- (101) TaLa4N5 surface (space group C2/m, No. 12): ML-DFT-r2SCAN work function 1.80 eV
- amorphous HfO2 with a LaAu metal gate: ML-DFT-r2SCAN (remark: a learned potential made the glass) unrelaxed work of separation 2.78 J/m²
- Sn2Co8Y5Sb3S6 (space group Pm, No. 6): ML-DFT-HSE06 estimated band gap 0.00 eV
- interface of Si0.25Ge0.6875Sn0.0625 with Ge, strained to Si0.5Ge0.5 (001): ML-HSE06 with spin–orbit coupling (remark: this method failed a lab check) hole barrier from the first layer into the second -0.11 eV
- glassy Nb2O5–SiO2–ZrO2 (27.4 mol% Nb2O5, 49.7 mol% SiO2, 22.9 mol% ZrO2): ML-r2SCAN+rVV10 (remark: a learned potential made the glass) formation energy -3.01 eV/atom
- Ba4Sr4Si4Te4S5 (space group I212121), (102) surface: ML-DFT-r2SCAN ionization potential 3.70 eV
- C2O2N2Br2 (space group P212121, No. 19): ML-DFT-HSE06 estimated band gap 4.00 eV
- CuPd(110) on Mg2SiO4(100) (olivine structure): ML-r2SCAN+rVV10 (remark: this method failed a lab check) work of separation 1.05 J/m²
- ZrGa on InAs(001): ML-DFT-r2SCAN interface energy -0.20 J/m²
- cubic ZrB12 (110)/rhombohedral LaAlO3 (0001), fit 3: ML-r2SCAN+rVV10 with HSE06 band edges (remark: this method failed a lab check) electron barrier 1.11 eV
- interface of AlN with In0.25Al0.375Ga0.375N, strained to Al0.9375Ga0.0625N (0001): ML-HSE06 with spin–orbit coupling (remark: this method failed a lab check) electron barrier from the first layer into the second -1.58 eV
- MgSnN2 (space group I-42d), O on N's site: ML-r2SCAN with HSE06 band edges (remark: further charges may be stable) transition level above valence band (+1/0) 2.16 eV
- Mn9Al15O32 (space group P-3m1): ML-DFT-HSE06 estimated band gap 3.94 eV
- (102) Ir2Hf3Dy surface (space group Pmc21, No. 26): ML-DFT-PBEsol work function 3.47 eV
- amorphous Sb10Ge19As12S59: ML-r2SCAN+D3 (remark: a learned potential made the glass) formation energy -0.20 eV/atom
- (10-1) Sc3AsS surface (space group P21/m, No. 11): ML-DFT-r2SCAN work function 3.19 eV
- ameghinite (NaB3O7H4), (110) face: ML-DFT-r2SCAN surface energy 0.30 J/m2
- Na6Mg(SO4)4 (space group P21/c), (100) surface: ML-DFT-r2SCAN surface energy 0.44 J/m2
- glassy Ta0.95Mg0.05O0.75N1.12: ML-r2SCAN+rVV10 (remark: a learned potential made the glass) density 8.97 g/cm³
- Au3Cu on SiGe(001): ML-r2SCAN with HSE06 band edges (remark: this method failed a lab check) electron barrier 0.78 eV
- PbNaB5O9 (space group P21/c, No. 14), substitutional Tl impurity at the Pb site (Tl_Pb): ML-DFT-HSE06 (remark: further charges may be stable) transition level above valence band (0/-1) 1.86 eV
- AlCd2AgS4 (space group I-42m, No. 121), substitutional O impurity at the S site (O_S), in the growth regime where the defect forms most readily: ML-r2SCAN with HSE06 band edges (remark: further charges may be stable) formation energy with Fermi level in mid gap 1.82 eV
- glassy Cr82H18 (at.%, ρ = 3.217 g/cm³): ML-r2SCAN+rVV10 (remark: a learned potential made the glass) formation energy 0.49 eV/atom
- Rh4NiTi2 (space group I4/mmm, No. 139): ML-DFT-r2SCAN formation energy -0.63 eV/atom